Machine-learning estimates, not calculations

[ML-estimated HSE06] crystalline InGaZnO4, with Ga and Zn ordered in rows, Na in place of one Ga atom next to a W_In substitution: binding energy of the +1 complex = 2.04 eV
[ML-HSE06] polar orthorhombic HfO2, H_i interstitial beside Li substituting for Hf: charge-neutral pair binding energy = 5.38 eV
[ML-HSE06] alpha-Al2O3 in R-3c, Sc on Al's site next to interstitial Cr (remark: shallow levels aren't counted): E(0/-1) − E_VBM = 7.1 eV
[estimated HSE06] zircon, ZrSiO4, Mg occupying one Zr site with Zn substituting for Si as its nearest neighbour (remark: shallow levels aren't counted): -1/-2 thermodynamic level (from VBM) = 1.31 eV
[ML-predicted HSE06] Hf0.5Zr0.5O2 in hafnia's polar orthorhombic form, with Hf and Zr in alternate (001) planes, Cd-on-Zr substitution with Sr at a site normally held by Hf as its nearest neighbour (remark: shallow levels aren't counted): (-1/-2) level measured from the valence band maximum = 1.22 eV
[ML-HSE06] diamond cubic Si in Fd-3m, Ag on Si's site next to interstitial Na (remark: shallow levels aren't counted): transition level above valence band (+1/0) = 0.37 eV
[estimated HSE06] wurtzite GaN, V_Ga-N_i pair (remark: shallow levels aren't counted): thermodynamic charge transition level (+2/+1) from the valence band = 0.73 eV
[ML-estimated HSE06] zinc-blende GaAs, single Hf atom replacing Ga and a single In atom replacing Ga side by side: fixed-charge binding energy (q = +1) = 0.01 eV
[estimated HSE06] zinc-blende AlAs, nearest-neighbor pair of substitutional Mo on the Al sublattice and substitutional Ca on the Al sublattice: binding energy, neutral complex from neutral partners = 1.42 eV
[ML-HSE06] monoclinic ZrO2, complex of Hf on the Zr site and substitutional Na on the Zr sublattice: complex binding energy for total charge -3 = 0.04 eV
[ML-HSE06] 4H-SiC in P63mc, nearest-neighbour configuration of an interstitial Ni atom and Ti substituting for Si (remark: shallow levels aren't counted): energy of the +1/0 transition above the valence band top = 1.02 eV
[surrogate HSE06] La2O3 in P-3m1, Bi_int carrying total charge +3, hexagonal: activation energy for migration = 1.27 eV
[estimated HSE06] β-Ga2O3, vacancy of Ga next to interstitial C: complex binding energy for total charge +2 = 4.12 eV
[ML-HSE06] fluorite CaF2, O on F's site next to Sc on Ca's site (remark: shallow levels aren't counted): thermodynamic charge transition level (-1/-2) from the valence band = 9.19 eV
[estimated r2SCAN] CdTe in F-43m, +4 state of Ti atom at an interstitial site, zinc-blende: kinetic barrier to long-range diffusion = 1.35 eV
[surrogate HSE06] rutile GeO2, complex of a Ge vacancy and interstitial C (remark: shallow levels aren't counted): 0/-1 level relative to the VBM = 1.72 eV